# Machine-learning estimates

With an ML model of a dielectric-dependent hybrid + spin-orbit coupling, we obtain for LaAl0.75Sc0.25O3/PbZr0.25Ti0.75O3 on La0.5Bi0.5Al0.75Sc0.25O3(001) (remark: this method failed a lab check) a hole barrier from the first layer into the second of -1.2 eV.
Calculations on B16H28Cl2N4PdS2 in P-1, no. 2 with ML-r²SCAN+rVV10 yield a shear modulus of 4.6 GPa.